Estimates, from a fitted model

Columns: ML-estimated Poisson's ratio; ML-estimated volume per atom [Å³ per atom]; ML-estimated bulk modulus [gigapascals]; ML-estimated modulus of rigidity [GPa]
LaNdS₃: 0.30 24.3 76 35
GeMn2: 0.27 13.61 82 51
Fm-3m Ti0.96Cr0.04C0.91: 0.18 10.54 240 190
Cs₀.₉Rb₀.₁F: 0.31 26.9 25.2 10
Al₂.₄₇Pt₁.₅₃ (#221): 0.28 15.78 168 80
CdHo (#221): 0.30 25.3 62 30
Hf₀.₉₄P₀.₀₆S₂: 0.22 22.3 37.7 25
C₄NSc₃Zr₂: 0.20 12.76 182 130